Estimated by a model fitted to DFT

crystal  theory  remark  work of interfacial separation [J m⁻²]
hexagonal Sc5Si3(0001) with a trigonal Co2AlSi2(0001) overlayer  surrogate r²SCAN+rVV10  -  2.99
Im-3m Li(100) on I4/mmm NbGa3(001)  surrogate r²SCAN+rVV10  -  2.08
Fm-3m Au(111) on Pnma ScAlO3(001)  surrogate r²SCAN+rVV10  this method failed a lab check: work of separation  0.86
cubic LaCd(110) with a cubic TaIr3(111) overlayer  surrogate r²SCAN+rVV10  -  3.4